RuAl(110) deposited on CaF<sub>2</sub>(110)
functional: ML-r²SCAN+rVV10 with HSE06 band edges
n-type SBH: 3.91 eV

Mg(0001) on KBr(001) (rock salt structure)
functional: ML-r²SCAN+rVV10 with HSE06 band edges
n-type SBH: 2.21 eV

Bi(0001) deposited on LaInO<sub>3</sub>(100)
functional: ML-r²SCAN+rVV10 with HSE06 band edges
n-type SBH: 1.63 eV

Bi(0001) deposited on LiCl(110)
functional: ML-r²SCAN+rVV10 with HSE06 band edges
n-type SBH: 4.08 eV

Sr(111) deposited on KBr(001)
functional: ML-r²SCAN+rVV10 with HSE06 band edges
n-type SBH: 0.76 eV

Pb(111) deposited on LiCl(001)
functional: ML-r²SCAN+rVV10 with HSE06 band edges
n-type SBH: 3.66 eV

Ru(0001) on PbO(001) (litharge structure)
functional: ML-r²SCAN+rVV10 with HSE06 band edges
n-type SBH: 0.62 eV

Ru(0001) deposited on ZrO2-ended BaZrO<sub>3</sub>(001)
functional: ML-r²SCAN+rVV10 with HSE06 band edges
n-type SBH: 1.79 eV

Cd(0001) on ZnGa2O4(001) (spinel structure)
functional: ML-r²SCAN+rVV10 with HSE06 band edges
n-type SBH: 0.75 eV

Mo(110) deposited on Si-ended La<sub>2</sub>SiO<sub>5</sub>(010)
functional: ML-r²SCAN+rVV10 with HSE06 band edges
n-type SBH: 1.86 eV

Cu(111) on SiO2(0001) (quartz structure)
functional: ML-r²SCAN+rVV10 with HSE06 band edges
n-type SBH: 2.65 eV

Ir(001) deposited on Y<sub>2</sub>O<sub>3</sub>(110)
functional: ML-r²SCAN+rVV10 with HSE06 band edges
n-type SBH: 2.71 eV

Bi(0001) on YAlO3(100) (orthorhombic perovskite structure)
functional: ML-r²SCAN+rVV10 with HSE06 band edges
n-type SBH: 3.62 eV

CuAu(101) deposited on polar orthorhombic hafnia-structured ZrO<sub>2</sub>(210)
functional: ML-r²SCAN+rVV10 with HSE06 band edges
n-type SBH: 2.36 eV

Re(0001) deposited on ZnGa<sub>2</sub>O<sub>4</sub>(001)
functional: ML-r²SCAN+rVV10 with HSE06 band edges
n-type SBH: 0.96 eV

Rh(111) deposited on SnO<sub>2</sub>(101)
functional: ML-r²SCAN+rVV10 with HSE06 band edges
n-type SBH: 0.33 eV

Pt<sub>3</sub>Sn(111) deposited on BaO-ended BaZrO<sub>3</sub>(001)
functional: ML-r²SCAN+rVV10 with HSE06 band edges
n-type SBH: 2.23 eV

Cd(0001) on Al2O3(0001) (corundum structure)
functional: ML-r²SCAN+rVV10 with HSE06 band edges
n-type SBH: 4.86 eV

Ni(111) deposited on La<sub>2</sub>O<sub>3</sub>(0001)
functional: ML-r²SCAN+rVV10 with HSE06 band edges
n-type SBH: 2.14 eV

Ta(110) deposited on SrMoO<sub>4</sub>(001)
functional: ML-r²SCAN+rVV10 with HSE06 band edges
n-type SBH: 0.71 eV

Ba(110) on SrO-ended SrTiO3(001) (cubic perovskite structure)
functional: ML-r²SCAN+rVV10 with HSE06 band edges
n-type SBH: 0.04 eV

CuPd(110) on BaSO4(100) (baryte structure)
functional: ML-r²SCAN+rVV10 with HSE06 band edges
n-type SBH: 3.67 eV

Sb(0001) on WO3(−101) (monoclinic tungsten trioxide structure)
functional: ML-r²SCAN+rVV10 with HSE06 band edges
n-type SBH: 0.15 eV

Sb(0001) deposited on Sc<sub>2</sub>O<sub>3</sub>(110)
functional: ML-r²SCAN+rVV10 with HSE06 band edges
n-type SBH: 3.18 eV